crystal & symmetry & case & method & remark & result \\
\hline
Bi3KO4Cl2 & Cmcm & - & ML-DFT (r2SCAN) & without LO-TO splitting & highest phonon wavenumber at q = 0 (without LO–TO splitting) 585 cm⁻¹ \\
Sr2PdAuSb2 & P-6m2 & (0001) surface & ML-DFT (r2SCAN) & - & γ_surf 0.91 J/m2 \\